Formula & Space group & Functional & Remark & Result \\
\hline
ZrNi3B2 & P6_422 & ML-DFT (r2SCAN) & - & width of the largest phonon bandgap 113 cm^-1 \\
Sr4PbO6 & R-3c & ML-DD-r2SCANH with spin-orbit coupling & - & minimum direct energy gap less the fundamental gap with the dielectric-dependent hybrid DD-r²SCANH 0.03 eV \\
amorphous Zr80Si20 oxide & - & ML-r2SCAN with HSE06's shift & a learned potential made the glass; this method failed a lab check & optical constant n at 633 nm 2.06 \\
BaMgSiSe4 & Ama2 & ML-r2SCAN+rVV10 & - & mh* (DOS) 2.0 m0 \\